Source of all values: a machine-learned model estimating the named method's output, not calculations or measurements. Some random noise has been added.

For reference, the surrogate HSE06 defect-defect binding energy for Bi on the P sublattice adjacent to the H_i defect in InP (remark: all defects neutral) is 0.1 eV.
With the surrogate HSE06 functional, the pairing energy (isolated neutral defects minus neutral pair, positive if bound) for a vacant Zn site in ZnTe (F-43m) after capturing an interstitial Cr atom works out to 3.60 eV.
In this work, the neutral binding energy (referenced to the two isolated neutral defects, positive if pairing is favoured) for the Co_i defect with the F-on-P substitution as its nearest neighbour in zinc-blende InP at the surrogate HSE06 level is 1.63 eV.
Modelling F on the O sublattice and an interstitial Zn atom side by side in ZnO (remark: all defects neutral) with surrogate HSE06, one finds that the pairwise binding energy is -0.2 eV.
[surrogate HSE06] The pairing energy (isolated neutral defects minus neutral pair, positive if bound) for one Sc atom in place of a host Si atom directly beside a single Si vacancy in hafnon, HfSiO4 is 1.46 eV.
As for a single Si atom replacing O and Pt substituting for La in adjacent positions in the La2O3 (P-3m1) lattice, the pairing energy (isolated neutral defects minus neutral pair, positive if bound) with surrogate HSE06 comes out at 4.3 eV.
For the pair binding energy (neutral charge states, negative if unbound) of the 1NN complex of Al occupying one Sc site with Sb occupying one O site in bixbyite Sc2O3, surrogate HSE06 yields 0.5 eV.
The association energy (energy released on pairing, with all species neutral) obtained with surrogate HSE06 for a single C atom replacing Al adjacent to N occupying one O site in θ-Al2O3 is about 4.9 eV.
Evaluating the neutral complex binding energy for rutile GeO2 with a single Te atom replacing O sitting right next to a single B interstitial with surrogate HSE06 gives -1.4 eV.
